Machine-learning estimates, not calculations

At the estimated HSE06 level, the first-neighbour pair formed by a single Be atom replacing Si and the H_i defect in SiGe, ordered as zinc blende (the real alloy is random) shows a pair binding energy for a Fermi level at the valence band's top of 1.24 eV.